Values estimated by a neural network (not simulated directly):

1. Ca2P2Se6 (P-31c), (0001) surface: ML-r2SCAN+rVV10 ionization energy 6.5 eV
2. two-layer TiGe3: ML-r2SCAN+rVV10 (remark: this method failed a lab check) work of adhesion (W_ad) 0.42 J m-2
3. a-Si0.48B0.48Hf0.04O1.76: ML-r²SCAN (remark: a learned potential made the glass) DC dielectric constant 3.9
4. a-Mg0.8Ta0.2O1.3 on InAs: ML-r2SCAN with hybrid band edges (remark: a learned potential made the glass; this method failed a lab check) conduction band offset (barrier for electrons) 3.3 eV
5. ErAl2Pt2 (P-3m1, no. 164): ML-r²SCAN electron-phonon resistivity at 300 K 11 micro-ohm cm
6. PtN2S2 (C2/m, no. 12), C substituting for N: ML-HSE (remark: further charges may be stable) (+1/0) thermodynamic transition level above the valence band edge 1.5 eV
7. a-Cu0.59N0.41: ML-r²SCAN (remark: a learned potential made the glass) energy of formation ΔE_f 0.5 eV/atom
8. Y2Ni2O7 (Fd-3m, no. 227), neutral missing O atom, O-rich regime: ML-r²SCAN defect formation enthalpy ΔH_f 1.6 eV